compound  symmetry  case  functional  remark  result
monolayer BiOI on Y(0001)  -  -  ML-r2SCAN+rVV10  -  unrelaxed interfacial cleavage energy 1.30 J m⁻²
Mg$_{2}$O$_{3}$Zn  Cmc2$_{1}$  Ce substitutional on Zn (Ce$_{Zn}$), growth conditions giving the lowest defect formation energy  ML-r2SCAN with HSE06 band edges  further charges may be stable  defect formation energy at mid-gap 0.93 eV
MgZn3TeS3  P3m1  -  ML-r2SCAN and r2SCAN+rVV10  -  static dielectric constant ε$_{0}$ 8.5
amorphous B$_{30}$Co$_{56}$Y$_{14}$  -  -  ML-r2SCAN  a learned potential made the glass  formation energy E$_{f}$ -0.11 eV per atom
AlNOZn  P3m1  -  ML-r2SCAN  -  high-frequency dielectric constant ε$_{∞}$ (r2SCAN) 4.15
AlFe$_{4}$Ga$_{3}$Gd$_{3}$Se$_{28}$Tb$_{9}$  Pm  -  ML-r2SCAN  without LO-TO splitting  top zone-centre optical mode 331 cm^-1
CuSc$_{5}$Se$_{8}$  F$\bar{4}$3m  -  ML-r2SCAN and r2SCAN+rVV10  -  static dielectric constant ε$_{0}$ 15.1
beta-cobalt oxyhydroxide  -  H$_{i}$ migration, ion charge: 1, path: the easiest  ML-r2SCAN on a learned potential's paths  -  migration barrier E$_{m}$ 0.74 eV